Approximate values from a learned model for known or invented materials

With ML-DFT (r2SCAN), we obtain for Ce6Sc6CoGeBi4 (#189) a ħω_p of 1.36 eV.